* MgH2(100)/HfS2(0001): ML-r2SCAN+rVV10 with HSE06 band edges valence band step from HfS2 to MgH2 -0.39 eV